Estimates, from a fitted model

# ML-estimated c lattice parameter [Å]; ML-estimated melting point [K]; ML-estimated bulk modulus B [GPa]; ML-estimated volume per atom [Å³]; ML-estimated enthalpy of formation [eV/atom]
YNi₂In (P6₃/mmc, hexagonal) is 8.87 1445 100 17.65 -0.44
AsCdF6 (R-3) is 14.49 688 15 14.35 -2.3
Y12GaPt7 (I4/mcm) is 9.04 1680 90 23.9 -1.0
CsRb2SnF7 (P4/mbm) is 7.01 1044 26 19.45 -3.0
NdKO₂ (R3̄m, rhombohedral) is 19.28 2127 76 17.65 -2.9
PrMo₃Al₇ (R3̄c, rhombohedral) is 8.82 1816 130 16.77 -0.36
Pt3CuNd (I4mm) is 8.53 1752 160 17.22 -0.72
Nd26Sn9Rh8 (P4/mbm) is 6.25 1315 58 27.5 -0.74